Estimates for ideal, clean interfaces

compound & method & remark & work of separation [J/m²] \\
\hline
Fm-3m Th(100) on top of R-3c Ga$_2$O$_3$(0001) & ML-predicted r2SCAN+rVV10 & this method failed a lab check: work of separation & 2.5 \\
P4/mbm YB$_4$(100) on top of R-3m Bi$_2$Se$_3$(0001) & ML-predicted r2SCAN+rVV10 & this method failed a lab check: work of separation & 1.8 \\
P6/mmm NbAu$_2$(10-11) on top of I4/m Hf$_5$Te$_4$(110) & ML-predicted r2SCAN+rVV10 & - & 1.8 \\
Pm-3m FeRh(100) on top of P-6m2 WN(10-10) & ML-predicted r2SCAN+rVV10 & - & 4.6 \\
Pm-3m ErMg(110) on P42/n Zr3Ge(100) & ML-predicted r2SCAN+rVV10 & - & 2.6 \\
Fm-3m AgBr(111) on P-3m1 TiS2(0001) & ML-predicted r2SCAN+rVV10 & - & 0.5 \\
Fm-3m ThGe(100) on Im-3m Li(100) & ML-predicted r2SCAN+rVV10 & - & 1.2 \\
Pnma LaYO$_3$(100) on top of Pnma SrHfO$_3$(001) & ML-predicted r2SCAN+rVV10 & - & 2.8 \\
Pm-3m PrHg(111) on F-43m InSb(100) & ML-predicted r2SCAN+rVV10 & this method failed a lab check: work of separation & 2.1 \\
F-43m TbNiSb(110) on top of Fm-3m MgO(100) & ML-predicted r2SCAN+rVV10 & - & 0.8 \\
Pm-3m TbZn(110) on top of Ibam V$_6$Si$_5$(010) & ML-predicted r2SCAN+rVV10 & - & 3.1 \\
Fm-3m Th(111) on top of Pnma LaGaO$_3$(110) & ML-predicted r2SCAN+rVV10 & this method failed a lab check: work of separation & 2.3 \\
Fm-3m VN(100) on top of Fm-3m Rh(100) & ML-predicted r2SCAN+rVV10 & - & 3.2 \\
interface between Hf(0001) and Al-terminated Nb$_2$AlC(0001) (211 MAX structure) & ML-predicted r2SCAN+rVV10 & this method has passed no lab check, and failed one on pairs that react & 3.8 \\
C2/m Ni$_3$Sn$_4$(100) on top of P4/mmm CuAu(110) & ML-predicted r2SCAN+rVV10 & - & 2.5 \\
Cmcm NbB(010) on top of F-43m CdTe(110) & ML-predicted r2SCAN+rVV10 & this method failed a lab check: work of separation & 2.1 \\